compound, space group, theory, estimated Eg [eV]
LaTeGeF2, Pna21, ML-hybrid DFT (HSE06), 0.6
In2CrTiF8, P-1, ML-hybrid DFT (HSE06), 2.4
Pa6N4Te, Cmcm, ML-hybrid DFT (HSE06), 0.0
Gd10Ti2O19, Cmc21, ML-hybrid DFT (HSE06), 4.8
AcAlP2, P-1, ML-hybrid DFT (HSE06), 1.2
CuCdAlS3, Cm, ML-HSE06 with spin-orbit coupling, 2.0
K3RbTh2O6, Cmm2, ML-hybrid DFT (HSE06), 4.4
Rb2NbSCl5, P4, ML-hybrid DFT (HSE06), 2.9
NaTi4Te8, R-3m, ML-hybrid DFT (HSE06), 0.0
Tl3Cu3V2S8, C2, ML-hybrid DFT (HSE06), 2.0
ZrPdTe6, R-3, ML-hybrid DFT (HSE06), 0.0
SrAg3F12, R-3c, ML-hybrid DFT (HSE06), 0.0
Ag4HgGe2S7, Cc, ML-hybrid DFT (HSE06), 1.7
Hg5(PH3)2(PO3)2(OH)8, C2/m, ML-hybrid DFT (HSE06), 3.3
KSr2Ti2OsO9, P-3m1, ML-hybrid DFT (HSE06), 1.7
BaSiBO4F, P21/c, ML-hybrid DFT (HSE06), 7.6